Surrogate-model predictions for materials that may not exist:

Calculations on crystalline W$_3$HfN$_4$/amorphous Al$_2$O$_3$, interfacial oxygen 7 nm⁻² with ML-r2SCAN (remark: a learned potential made the glass; this method failed a lab check) yield an effective work function of 5.37 eV. With ML-r2SCAN, we obtain for crystalline NbAlN$_2$/amorphous HfO$_2$, interfacial oxygen 7 nm⁻² (remark: a learned potential made the glass; this method failed a lab check) an effective work function of 4.60 eV. Calculations on V$_3$Ni/amorphous HfO$_2$ with ML-r2SCAN (remark: a learned potential made the glass; this method failed a lab check) yield an effective work function of 3.87 eV. With ML-r2SCAN, we obtain for crystalline ReZr/amorphous ZrO$_2$ (remark: a learned potential made the glass; this method failed a lab check) an effective work function of 3.60 eV. Calculations on Fe$_3$Ni/amorphous ZrO$_2$ with ML-r2SCAN (remark: a learned potential made the glass; this method failed a lab check) yield an effective work function of 4.29 eV. With ML-r2SCAN, we obtain for crystalline Rh$_3$Ti/amorphous Al$_2$O$_3$ (remark: a learned potential made the glass; this method failed a lab check) an effective work function of 4.68 eV. Calculations on Os$_3$V/amorphous HfO$_2$ with ML-r2SCAN (remark: a learned potential made the glass; this method failed a lab check) yield an effective work function of 4.24 eV. With ML-r2SCAN, we obtain for crystalline TaN on amorphous HfSiO4 (remark: a learned potential made the glass; this method failed a lab check) an effective work function of 4.97 eV. With ML-r2SCAN, we obtain for crystalline Zr$_3$Au/amorphous ZrO$_2$ (remark: a learned potential made the glass; this method failed a lab check) an effective work function of 3.65 eV. With ML-r2SCAN, we obtain for Hf$_3$Pt/amorphous SiO$_2$ (remark: a learned potential made the glass; this method failed a lab check) an effective work function of 3.71 eV. Calculations on Si$_3$Cu/amorphous HfO$_2$ with ML-r2SCAN (remark: a learned potential made the glass; this method failed a lab check) yield an effective work function of 3.70 eV. With ML-r2SCAN, we obtain for MgPt on amorphous ZrO2 with 2 O/nm² between them (remark: a learned potential made the glass; this method failed a lab check) an effective work function of 4.15 eV. Calculations on crystalline MoZrN$_2$/amorphous ZrO$_2$, interfacial oxygen 7 nm⁻² with ML-r2SCAN (remark: a learned potential made the glass; this method failed a lab check) yield an effective work function of 4.76 eV. Calculations on Mo$_3$Ag/amorphous Al$_2$O$_3$ with ML-r2SCAN (remark: a learned potential made the glass; this method failed a lab check) yield an effective work function of 3.99 eV. Calculations on Sn$_3$Re/amorphous HfO$_2$ with ML-r2SCAN (remark: a learned potential made the glass; this method failed a lab check) yield an effective work function of 4.26 eV. Calculations on Cu$_3$Ta/amorphous HfO$_2$ with ML-r2SCAN (remark: a learned potential made the glass; this method failed a lab check) yield an effective work function of 3.92 eV.